ordered Ba₀.₂₅Ca₁.₇₅SnO₄ (#2) by ML-HSE => static k value 17.2
amorphous Sc40Sb31Y29 oxynitride with 23% N by ML-r²SCAN (remark: a learned potential made the glass) => per-atom formation energy -2.51 eV per atom
RaCuScS3 (Cmcm), (130) surface by ML-r2SCAN+D4 => E_vac − E_VBM 3.91 eV
GeK₄Se₄ (#114) by ML-r2SCAN+rVV10 => hole mass 3.6 m₀
Ca₂Li₄MgN₆Si₂ (#12), Ti substituting for Si by ML-DD-RSH-CAM (remark: further charges may be stable) => acceptor ionization energy (0/-1) 4.28 eV
MnNi4Al2Si (R-3m), (01-12) surface by ML-r²SCAN => specific surface energy 1.93 J m-2
amorphous Nb52Zr48 oxide by ML-r2SCAN with HSE06's shift (remark: a learned potential made the glass; this method failed a lab check) => estimated Tauc optical gap 4.30 eV
zinc(II) oxide (ZnO) (#186), Mg substituting for Zn, in the growth that favours it most by ML-r2SCAN with HSE06 band edges (remark: further charges may be stable) => energy of defect formation with the Fermi level at the gap centre 0.16 eV